Output of a DFT surrogate for known or invented materials (not calculations):

[ML-r2SCAN, quasi-harmonic to first order] Ru3Cu2Zn4 (space group No. 164): mean linear thermal expansion coefficient at 300 K from r2SCAN = 13.0 ppm/°C
[ML-r2SCAN, quasi-harmonic to first order] Cs8SrCd2Hg2As3P2 (space group No. 1): mean linear thermal expansion coefficient at 300 K from r2SCAN = 25.4 ppm/°C
[ML-r²SCAN] Ba3Nb32VO56 (space group No. 1): average linear thermal expansion coefficient at 300 K = 5.9 ppm/°C
[ML-r2SCAN+rVV10, quasi-harmonic to first order] NaLi2Sb (space group Fm-3m): mean linear thermal expansion coefficient at 300 K from r2SCAN = 32.5 ppm/°C